Estimates for ideal, clean interfaces

ML-r2SCAN+rVV10 gives the orthorhombic Ca2Si(001)/monoclinic MgWO4(110) interface a work of separation of 1.55 J/m². ML-r2SCAN+rVV10 predicts that R-3m RbSmO2(0001) on P-3m1 BaMg2Sb2(10-11) has a work of separation of 0.23 J/m². ML-r2SCAN+rVV10 predicts that Pnma ZrPtGe(001) on P4/nmm AgLaOS(001) (remark: this method failed a lab check: work of separation) has a work of separation of 2.02 J/m². ML-r2SCAN+rVV10 gives the fcc Ni(110)/tetragonal MnPd(001) interface a work of separation of 4.29 J/m². ML-r2SCAN+rVV10 gives the cubic Mo3Si(100)/tetragonal TaAs(001) interface a work of separation of 5.55 J/m². ML-r2SCAN+rVV10 predicts that I4/mcm Cr5B3(001) on Fm-3m Co(100) has a work of separation of 6.31 J/m². ML-r2SCAN+rVV10 gives the rhombohedral RbSmSe2(10-14)/monoclinic InTaO4(110) interface a work of separation of 0.89 J/m². ML-r2SCAN+rVV10 predicts that La(001) deposited on Ti2N(111) (anti-rutile type) (remark: this method has passed no lab check, and failed one on pairs that react) has a work of separation of 2.05 J/m².